{"formula": "SrHfGe₂Rh (311)", "sg": "Pmma, no. 51", "xc": "ML-r²SCAN", "workfunction [eV]": 3.65}
{"formula": "Sr0.5Pb0.5TiO3/KTa0.5Nb0.5O3 on BaSn0.5Ti0.5O3(001)", "xc": "an ML model of a dielectric-dependent hybrid + SOC", "remark": "this method failed a lab check", "valence band offset Ev(Sr₀.₅Pb₀.₅TiO₃) − Ev(KTa₀.₅Nb₀.₅O₃) [eV]": 0.78}
{"formula": "Sr2TiMoO6", "sg": "Fm-3m", "xc": "ML-r²SCAN", "ΔHf [eV atom⁻¹]": -3.05}
{"formula": "TaVO₅(101) [Pnma]/HfO₂(001) [P4₂/nmc] heterojunction", "xc": "ML-r²SCAN+rVV10 with HSE06 band edges", "valence band offset Ev(TaVO₅) − Ev(HfO₂) [eV]": -0.22}
{"formula": "NbThGe₂", "sg": "Pnma, no. 62", "xc": "ML-r²SCAN+rVV10", "ΔHf [eV atom⁻¹]": -0.66}
{"formula": "FeB4 on AlN(0001)", "xc": "ML-r²SCAN with HSE06 band edges", "remark": "this method failed a lab check", "Schottky barrier Φn [eV]": 2.44}
{"formula": "In0.875Al0.125As/In0.4375Al0.375Ga0.1875As0.5P0.5 on InP(001)", "xc": "ML-HSE06 + SOC", "remark": "this method failed a lab check", "valence band offset Ev(In₀.₈₇₅Al₀.₁₂₅As) − Ev(In₀.₄₃₇₅Al₀.₃₇₅Ga₀.₁₈₇₅As₀.₅P₀.₅) [eV]": 0.34}
{"formula": "NbO on SiGe(001)", "xc": "ML-r²SCAN with HSE06 band edges", "remark": "this method failed a lab check", "Schottky barrier Φn [eV]": 0.73}